Estimated by a model fitted to DFT

We ran surrogate r2SCAN on O_C bound to a nearest-neighbour C vacancy [0] in 3C-SiC and found that its migration barrier is 3.98 eV. We ran ML-predicted r2SCAN on Be interstitial carrying total charge +2 in ZnTe [F-43m] (zinc-blende) and found that its migration enthalpy is 0.55 eV.